A fitted model's guesses for real and hypothetical materials

At the ML-DFT (r2SCAN) level, monoclinic VCoGaC (C2/m) shows an ω$_{p}$ of 2.63 eV.
At the ML-DFT (r2SCAN) level, orthorhombic La$_{3}$Au$_{2}$Sc$_{3}$ (Cmcm) shows an ω$_{p}$ of 2.03 eV.
According to ML-DFT (r2SCAN), triclinic Pt$_{3}$Ga$_{2}$Au$_{2}$ (P$\bar{1}$) has an ω$_{p}$ of 5.39 eV.
According to ML-DFT (r2SCAN), rhombohedral La$_{2}$RhZn (R$\bar{3}$m) has an ω$_{p}$ of 3.98 eV.
At the ML-DFT (r2SCAN) level, MgTi7Mn14Sb6Pd2 (P1) shows an ω$_{p}$ of 1.76 eV.
At the ML-DFT (r2SCAN) level, tetragonal YScAg$_{2}$ (P4/mmm) shows an ω$_{p}$ of 4.79 eV.
At the ML-DFT (r2SCAN) level, tetragonal HfZrNbSiGe$_{4}$ (P4/mbm) shows an ω$_{p}$ of 3.98 eV.
According to ML-DFT (r2SCAN), ScFe4Ge16Ir7 (P-3m1) has an ω$_{p}$ of 2.36 eV.
At the ML-DFT (r2SCAN) level, tetragonal Nb$_{2}$VMo$_{3}$ (P4/mmm) shows an ω$_{p}$ of 7.56 eV.
At the ML-DFT (r2SCAN) level, rhombohedral YMg$_{8}$Sc$_{3}$Sn$_{8}$ (R3m) shows an ω$_{p}$ of 2.59 eV.
At the ML-DFT (r2SCAN) level, tetragonal La$_{2}$NiPd$_{4}$As$_{3}$ (P$\bar{4}$m2) shows an ω$_{p}$ of 2.94 eV.
At the ML-DFT (r2SCAN) level, ZrIr7Ga2 (I4/mmm) shows an ω$_{p}$ of 4.06 eV.
According to ML-DFT (r2SCAN), tetragonal BaCr$_{4}$Ni$_{20}$Sb$_{3}$As (P4/mmm) has an ω$_{p}$ of 2.15 eV.
At the ML-DFT (r2SCAN) level, rhombohedral Co$_{15}$P$_{49}$ (R$\bar{3}$) shows an ω$_{p}$ of 1.30 eV.
According to ML-DFT (r2SCAN), Ga2NiIr (P21/m) has an ω$_{p}$ of 4.85 eV.
At the ML-DFT (r2SCAN) level, hexagonal Li$_{3}$Al$_{6}$BiRh$_{2}$ (P$\bar{6}$m2) shows an ω$_{p}$ of 4.32 eV.
At the ML-DFT (r2SCAN) level, tetragonal Y$_{21}$Zn$_{7}$Ir$_{19}$Ru (P4/mmm) shows an ω$_{p}$ of 3.52 eV.
According to ML-DFT (r2SCAN), monoclinic Fe$_{3}$WC$_{8}$ (P2/m) has an ω$_{p}$ of 2.81 eV.
At the ML-PBEsol, from the Fermi surface level, In10Fe5Cu2SiNi6 (P1) shows a mean plasma frequency of 2.75 eV.
According to ML-DFT (r2SCAN), orthorhombic V$_{12}$PdSi$_{3}$ (Pmmm) has an ω$_{p}$ of 2.20 eV.
According to ML-DFT (r2SCAN), rhombohedral In$_{3}$SnB$_{3}$Ir$_{6}$Au (R$\bar{3}$m) has an ω$_{p}$ of 3.78 eV.
According to ML-DFT (r2SCAN), TiFe4P2 (P42/mnm) has an ω$_{p}$ of 2.90 eV.
According to ML-DFT (r2SCAN), rhombohedral Ge$_{4}$SiSb$_{3}$ (R3m) has an ω$_{p}$ of 2.95 eV.
According to ML-DFT (r2SCAN), orthorhombic Zr$_{3}$SnCSb (Pmma) has an ω$_{p}$ of 3.36 eV.
According to ML-r²SCAN+rVV10, RbNbSn6Se10 (P21/m) has an ω$_{p}$ of 0.89 eV.
According to ML-DFT (r2SCAN), La3Bi (P63/m) has an ω$_{p}$ of 2.19 eV.
At the ML-DFT (r2SCAN) level, hexagonal Ca$_{2}$Zn$_{6}$In$_{6}$Pd$_{7}$ (P6$_{3}$mc) shows an ω$_{p}$ of 4.00 eV.
At the ML-DFT (r2SCAN) level, Fe12Co2P7 (P-6) shows an ω$_{p}$ of 1.26 eV.
According to ML-DFT (r2SCAN), triclinic Pu$_{5}$Sn$_{2}$Pb$_{2}$ (P$\bar{1}$) has an ω$_{p}$ of 1.32 eV.
At the ML-DFT (r2SCAN) level, monoclinic Rh$_{2}$PdSn$_{4}$ (C2/m) shows an ω$_{p}$ of 4.73 eV.
According to ML-DFT (r2SCAN), rhombohedral Mg$_{2}$ZrAu$_{4}$Zn$_{2}$ (R3m) has an ω$_{p}$ of 4.87 eV.
At the ML-r²SCAN+rVV10 level, rhombohedral TlBi$_{2}$Se$_{4}$ (R$\bar{3}$m) shows an ω$_{p}$ of 2.34 eV.